Surrogate-model predictions

We ran ML-predicted HSE06 on K on Ga's site next to Zr on Ga's site in wurtzite GaN and found that its binding energy (positive if they attract) (K_Ga(-1) + Zr_Ga(+1) → K_Ga–Zr_Ga(0)) is 0.68 eV.
We ran surrogate HSE06 on S at a site normally held by F directly beside Lu on the Ca sublattice in fluorite CaF2 (remark: shallow levels aren't counted) and found that its transition level above valence band (+4/+2) is 1.96 eV.
When W on interstitial sites carrying total charge +2 in InP in F-43m (zinc-blende) is calculated with ML-predicted r2SCAN, the activation energy for migration is 1.26 eV.
We ran surrogate HSE06 on substitutional Bi on the C site immediately neighbouring B substituting for C in C in Fd-3m and found that its defect-pair binding energy for B_C(-1) + Bi_C(-1) → B_C–Bi_C(-2) is -0.85 eV.
When interstitially diffusing He with charge +2 in bixbyite In2O3 is calculated with surrogate HSE06, the energy barrier for diffusion (excluding formation) is 1.27 eV.
When the Ga_Si-Ge_Si complex in β-SiC is calculated with ML-estimated HSE06 (remark: shallow levels aren't counted), the E(0/-1) − E_VBM is 0.28 eV.
When the H_i-K_i complex in monoclinic Ga2O3 is calculated with surrogate HSE06, the binding energy (positive if they attract) (H_i(+1) + K_i(+1) + 2 e⁻ → H_i–K_i(0)) is -0.05 eV.
When substitutional Sb on the Al sublattice diffusing with a Al vacancy in the -1 charge state in wurtzite AlN is calculated with surrogate r2SCAN, the migration enthalpy is 2.96 eV.
When the Be_Sn-Sn_i complex in rutile SnO2 in P42/mnm is calculated with surrogate HSE06 (remark: shallow levels aren't counted), the +2/0 thermodynamic level below the CBM is 0.1 eV.
When Hf on Ga's site next to Mg on Ga's site in crystalline InGaZnO4, with Ga and Zn ordered in rows is calculated with surrogate HSE06 (remark: shallow levels aren't counted), the transition level for +1/0 relative to the VBM is 0.09 eV.
When Sc migration by the vacancy mechanism in Co in P63/mmc (hcp, on Co's site, paired with a vacancy of Co) is calculated with ML-predicted r2SCAN, the long-range migration barrier is 1.05 eV.
We ran estimated r2SCAN on the Si interstitial with charge 0 in ZnO in P63mc (wurtzite) and found that its migration barrier is 0.95 eV.
When the Br_O-O_i pair in ferroelectric orthorhombic HfO2 is calculated with surrogate HSE06, the binding energy (positive if they attract) (Br_O(+1) + O_i(0) → Br_O–O_i(+1)) is 0.39 eV.
We ran estimated HSE06 on F at an interstitial site as a nearest neighbour of substitutional Si on the Ti site in rutile TiO2 and found that its fixed-charge binding energy (q = +1) is 0.29 eV.
We ran ML-predicted r2SCAN on Co_int^+2 in GaP in F-43m (zinc-blende) and found that its migration enthalpy is 0.7 eV.
When S on the Ge site next to a Zn atom occupying a Ge site in germanium is calculated with ML-HSE06, the pair binding energy for a Fermi level at the conduction band's bottom is 0.97 eV.